Machine-learning estimates, not calculations

* baddeleyite-type HfO₂, Ag incorporated on the Hf sublattice neighboring La incorporated on the Hf sublattice: ML-estimated hybrid DFT (HSE06) binding energy (positive if they attract) (Ag_Hf(-1) + La_Hf(-1) → Ag_Hf–La_Hf(-2)) 0.59 eV
* 4H-SiC (space group P6₃mc, hexagonal), F incorporated on the C sublattice neighboring Sb incorporated on the Si sublattice: ML-predicted hybrid DFT (HSE06) binding energy (positive if they attract) (F_C(+1) + Sb_Si(+1) → F_C–Sb_Si(+2)) 0.9 eV
* alpha-Al2O3 (space group R-3c), W on Al's site next to W on Al's site: ML-predicted hybrid DFT (HSE06) (remark: shallow levels aren't counted) transition level above valence band (-3/-4) 7.92 eV
* hexagonal GaN, Zn incorporated on the Ga sublattice neighboring Fe in an interstitial position: ML-predicted hybrid DFT (HSE06) binding energy (positive if they attract) (Zn_Ga(-1) + Fe_i(+2) → Zn_Ga–Fe_i(+1)) 1.55 eV
* ZrO₂ (space group P4₂/nmc, tetragonal), Mn interstitial migration, tetragonal, charge state +1: ML-DFT (r2SCAN) migration barrier 1.9 eV